ML estimates for possibly hypothetical materials:

With ML-r²SCAN+rVV10, we obtain for C6H18Cl2N2O4 (P1) a mean electron mass of 3.7 electron masses.